Estimates for ideal, clean interfaces

Fe(110) on wolframite-type MgWO4(−111) was studied in ML-estimated r²SCAN+rVV10 (remark: this method failed a lab check: a work of adhesion's change between two substrates), where its work of separation equals 1.56 J/m^2.